Machine-learning estimates for possibly hypothetical materials (not first-principles results):

We ran ML-HSE06 hybrid DFT on La2TeCuAs2O2 (P-4m2) and found that its estimated band gap is 0.00 eV.
When LiCdAsF6 (P-31c) is calculated with ML-HSE06 hybrid DFT, the estimated band gap is 5.08 eV.
When hexagonal IrCuCdSmS₅ (P6̄m2) is calculated with ML-HSE06 hybrid DFT (remark: 4f levels left out), the estimated band gap is 0.00 eV.
When triclinic K₄SrO₅ (P1̄) is calculated with ML-GW (G0W0 from HSE06), the estimated band gap is 5.82 eV.